At the ML-r2SCAN+rVV10 level, CaGeTe2 (space group Pmn21) shows a mean linear thermal expansion at 300 K of 14.9 ppm/K.
According to ML-r2SCAN+rVV10, CLaO7Re (space group Iba2) (remark: without LO-TO splitting) has a highest zone-center phonon frequency of 1525 cm⁻¹.
According to ML-r2SCAN with HSE06 band edges, molybdenum replacing titanium in O5SiSrTi (space group C2/c) (remark: further charges may be stable) has a transition level above valence band (+1/0) of 3.31 eV.
At the ML-r2SCAN+rVV10 level, the (101) surface of Nd2CuSbSe5 (space group Pnma) (from the bulk band edges) (remark: 4f levels left out) shows an ionization potential of 5.26 eV.